# Predictions of a model fitted to DFT

[ML-HSE06+D3] monoclinic Cs2Mg2AlSbTe3 in Cm: E_f = -0.9 eV/atom